Machine-learning estimates, not calculations

Compound; Method; Remark; Interfacial work of separation [J m-2]
tetragonal TiH2(112) grown on monoclinic Ga2Se3(010); ML-estimated r²SCAN+rVV10; this method failed a lab check: work of separation; 1.28
monoclinic CuAl(001) grown on anti-ThCr2Si2-type Gd2BiO2(001); ML-estimated r²SCAN+rVV10; -; 2.29
tetragonal PtS(001) grown on cubic Rb2SnCl6(100); ML-estimated r²SCAN+rVV10; -; 0.28
tetragonal MnAl(201) grown on monoclinic La2SiO5(100); ML-estimated r²SCAN+rVV10; this method failed a lab check: work of separation; 1.31